# Neural-network predictions for known or invented materials (not first-principles results)

crystal, functional, remark, E [GPa]
"Ta–Ga–O glass (63 at.% Ta, 34 at.% Ga and 3 at.% O, 2.909 g/cm3)", ML-r²SCAN+rVV10, a learned potential made the glass, 224